crystal  space group  case  theory  remark  result
CaLi<sub>2</sub>S<sub>4</sub>Sn  I-42m  -  ML-r2SCAN  -  clamped-ion permittivity ε<sub>∞</sub> computed with the r2SCAN functional 4.76
GeSe monolayer/ZrC (100)  -  -  ML-r²SCAN+rVV10 with HSE06 band edges  this method failed a lab check  n-type Schottky barrier height 1.08 eV
Bi (0001)/orthorhombic perovskite-type NaTaO<sub>3</sub> (120)  -  -  ML-r²SCAN+rVV10  this method failed a lab check  work of separation 0.23 J/m^2
junction between Hg<sub>0.125</sub>Zn<sub>0.875</sub>S<sub>0.1875</sub>Se<sub>0.8125</sub> and InAlP (In fraction 0.25), pseudomorphic on GaAs<sub>0.8125</sub>P<sub>0.1875</sub>(001)  -  -  ML-HSE06+SOC  this method failed a lab check  conduction band discontinuity ΔE<sub>c</sub> (positive if higher in the second layer) 0.18 eV
amorphous zinc aluminum lanthanum oxide (Zn<sub>0.48</sub>Al<sub>0.42</sub>La<sub>0.1</sub>O<sub>1.26</sub>)  -  -  ML-r²SCAN+rVV10  a learned potential made the glass  Young's modulus (Y) 102 GPa
Cu  Fm-3m  dilute-limit Pt incorporation  ML-r2SCAN  -  solution energy relative to the elemental solute -0.59 eV
MnGeO3  C2/c  Mn and Ge on each other's sites, charge: 0  ML-r²SCAN+U  -  energy required to interchange two atoms on nearby lattice sites 2.04 eV
AgBeCsSe<sub>2</sub>  Cmme  -  ML-r²SCAN+rVV10  -  electron effective mass m* 0.49 m_e